formula  symmetry  system  theory  surface energy [J/m²]
Th-Pd compound ThPd3  P63/mmc, No. 194  (10-13) facet  ML-r²SCAN  1.51
Sc-Zn-Al compound Sc3Zn2Al  P4/mmm, No. 123  (102) facet  ML-r²SCAN  1.54
Pd-Cu-Ag compound Pd2CuAg  P4/mmm, No. 123  (100) facet  ML-GGA-PBEsol  1.69
Li2Hf(CN2)3(10-14)  R-3c, No. 167  -  ML-r²SCAN+rVV10  0.71